| crystal | method | work of adhesion W_adh for rigid separation [J m-2] |
|---|---|---|
| Ru (11-20)/1L-InSe junction | ML-r2SCAN+rVV10 | 4.27 |
| Sc (0001)/1L-arsenene junction | ML-r2SCAN+rVV10 | 4.70 |
| Cu (110)/1L-ZrS3 junction | ML-r2SCAN+rVV10 | 1.98 |
| Au (111)/1L-SnO junction | ML-r2SCAN+rVV10 | 1.12 |
| monolayer MoS2 on Ta(110) | ML-r2SCAN+rVV10 | 2.43 |
| Td-MoTe2/1L-SnSe2 junction | ML-r2SCAN+rVV10 | 0.26 |
| Ti2CCl2/1L-WSSe (S side down) junction | ML-r2SCAN+rVV10 | 0.29 |
| monolayer BiOCl on Zn(10-10) | ML-r2SCAN+rVV10 | 0.27 |
| TiSe2/1L-WSi2N4 junction | ML-r2SCAN+rVV10 | 0.29 |
| CoSi2 (111)/1L-HfSe2 junction | ML-r2SCAN+rVV10 | 0.53 |
| NiSi2 (111)/1L-Sb2Te3 junction | ML-r2SCAN+rVV10 | 0.59 |
| monolayer BiOBr on Ru(10-11) | ML-r2SCAN+rVV10 | 0.65 |
| Sb (0001)/1L-Bi2Se3 junction | ML-r2SCAN+rVV10 | 0.29 |
| Y (0001)/1L-phosphorene junction | ML-r2SCAN+rVV10 | 3.87 |
| monolayer PdSe2 on Y(0001) | ML-r2SCAN+rVV10 | 5.46 |
| monolayer MoSi2N4 on Re(0001) | ML-r2SCAN+rVV10 | 0.48 |
| Td-WTe2/1L-ZrNCl junction | ML-r2SCAN+rVV10 | 0.22 |
| NbN (100)/1L-MoS2 junction | ML-r2SCAN+rVV10 | 1.23 |
| Mo (111)/1L-SnS2 junction | ML-r2SCAN+rVV10 | 7.90 |
| monolayer ZrS3 on Mg(10-10) | ML-r2SCAN+rVV10 | 2.45 |
| monolayer Sb2Te3 on Co(10-10) | ML-r2SCAN+rVV10 | 2.26 |
| Cu (100)/1L-ZrS2 junction | ML-r2SCAN+rVV10 | 1.27 |
| PdBi2/1L-BiOCl junction | ML-r2SCAN+rVV10 | 0.27 |
| Pd (110)/1L-BiOBr junction | ML-r2SCAN+rVV10 | 0.84 |
| TiN (110)/1L-WSSe (Se side down) junction | ML-r2SCAN+rVV10 | 0.95 |
| monolayer WSSe (Se side down) on Ru(11-20) | ML-r2SCAN+rVV10 | 1.43 |
| ZrSiS/1L-WSe2 junction | ML-r2SCAN+rVV10 | 0.31 |
| TiSe2/1L-arsenene junction | ML-r2SCAN+rVV10 | 0.27 |
| NiAl (110)/1L-InSe junction | ML-r2SCAN+rVV10 | 0.37 |
| Nb (110)/1L-h-BN junction | ML-r2SCAN+rVV10 | 1.01 |
| NiSi2 (110)/1L-BiOI junction | ML-r2SCAN+rVV10 | 0.29 |
| NbS2/1L-BiOCl junction | ML-r2SCAN+rVV10 | 0.22 |